Estimates for ideal, clean interfaces

Sc2S3 (001)/RbLuSe2 (10-14) junction; estimated r2SCAN+rVV10; work of separation: 0.6 J/m²
KNiF3 (100)/Ba2ZnO3 (001) junction; estimated r2SCAN+rVV10; work of separation: 1.26 J/m²
Mo2B (101)/NbTe2 (10-1) junction; estimated r2SCAN+rVV10; work of separation: 1.92 J/m²
MoGe2 (001)/NiAs (10-10) junction; estimated r2SCAN+rVV10; work of separation: 2.53 J/m²
MnGa (001)/ZnSiAs2 (100) junction; estimated r2SCAN+rVV10 (remark: this method failed a lab check: work of separation); work of separation: 2.17 J/m²
β-Co (111)/LaSb (100) junction; estimated r2SCAN+rVV10; work of separation: 2.22 J/m²
Pr (0001)/Ag2SO4 (001) junction; estimated r2SCAN+rVV10 (remark: this method failed a lab check: work of separation); work of separation: 2.48 J/m²
ZnSe2 (100)/Rb2CaH4 (001) junction; estimated r2SCAN+rVV10; work of separation: 0.3 J/m²
Mo (100)/YCu5 (10-10) junction; estimated r2SCAN+rVV10; work of separation: 3.82 J/m²
Cmcm BaPd(010) on Fm-3m Ni(110); estimated r2SCAN+rVV10; work of separation: 2.04 J/m²
ZrRu (100)/Ca2Si (100) junction; estimated r2SCAN+rVV10 (remark: this method failed a lab check: work of separation); work of separation: 2.53 J/m²
YSb (100)/Ta4N5 (001) junction; estimated r2SCAN+rVV10; work of separation: 1.2 J/m²
TiAlN2 (001) [rock salt (100)]/FeAl3Si2 (001) junction; estimated r2SCAN+rVV10; work of separation: 2.58 J/m²
Cu2CdSnTe4 (001)/SrSe (100) junction; estimated r2SCAN+rVV10; work of separation: 0.54 J/m²
RuAl (111)/Hf2Te (001) junction; estimated r2SCAN+rVV10; work of separation: 2.79 J/m²
Ta5N6 (10-10)/Cu2ZnSnS4 (100) junction; estimated r2SCAN+rVV10 (remark: this method failed a lab check: work of separation); work of separation: 2.33 J/m²